Nominal ML-estimated thermal conductivity of BiCoFPbS3: 0.53 W/m·K

Nominal ML-estimated fundamental band gap of Y2Ge2Se7: 0.97 electronvolts

Nominal ML-estimated lattice contribution to the thermal conductivity of Ba2Cu2Ge3S5Te4: 0.86 W/mK

Nominal ML-estimated fundamental band gap of Y0.09La0.91N: 2.01 electronvolts